Approximate values from a learned model for real and hypothetical materials

## In$_4$GePdI$_8$Br$_8$ [No. 7]
ML-r2SCAN+rVV10 results
predicted band gap: 1.28 eV

## Ni$_2$Sc$_2$O$_5$ [No. 5]
ML-r2SCAN+U results
predicted band gap: 3.38 eV